Output of a DFT surrogate for known or invented materials (not simulated directly)

With ML-r²SCAN+rVV10, we obtain for amorphous zirconium silicon hafnium oxide (Si/(Zr+Si+Hf) = 0.16, Hf/(Zr+Si+Hf) = 0.14) (remark: a learned potential made the glass) a formation energy per atom (E_form) of -3.56 eV atom⁻¹.
With ML-r²SCAN+rVV10, we obtain for a-Ag–As–Se (24 at.% Ag, 21 at.% As and 55 at.% Se) (remark: a learned potential made the glass) a formation energy per atom (E_form) of -0.03 eV atom⁻¹.
With ML-r²SCAN+rVV10, we obtain for a-Bi-Ca-O-N (cation ratio Bi:Ca = 86:14, N/(N+O) = 0.45) (remark: a learned potential made the glass) a formation energy per atom (E_form) of -0.87 eV atom⁻¹.
Calculations on a-GaHfOx (Ga:Hf = 89:11) with ML-r²SCAN+rVV10 (remark: a learned potential made the glass) yield a formation energy per atom (E_form) of -2.23 eV atom⁻¹.
With ML-r²SCAN+rVV10, we obtain for amorphous Al40Hf40Si20 oxynitride with 34% N (remark: a learned potential made the glass) a formation energy per atom (E_form) of -2.66 eV atom⁻¹.
Calculations on a-TiYHfSiOx (Ti:Y:Hf:Si = 38:28:26:8) with ML-r²SCAN+rVV10 (remark: a learned potential made the glass) yield a formation energy per atom (E_form) of -3.57 eV atom⁻¹.
Calculations on a-Ta–C–N (11 at.% Ta, 81 at.% C and 8 at.% N, density 3.096 g/cm³) with ML-r²SCAN+rVV10 (remark: a learned potential made the glass) yield a formation energy per atom (E_form) of 0.43 eV atom⁻¹.
Calculations on a-B0.239C0.602N0.159:H (12 at.% H, density 2.396 g/cm³) with ML-r²SCAN+rVV10 (remark: a learned potential made the glass) yield a formation energy per atom (E_form) of 0.07 eV atom⁻¹.